LiNd3SiTe7 (space group #173); ML-HSE (remark: 4f levels left out); predicted band gap Eg 1.5 eV